Surrogate-model predictions

[estimated r²SCAN+rVV10] I4/mcm Hf2Si(101) on P6/mmm HfB2(0001): work of separation = 4.62 J/m²
[estimated r²SCAN+rVV10] tetragonal CaGeN2(110)/monoclinic Gd3BiO3(001) junction: work of separation = 1.37 J/m²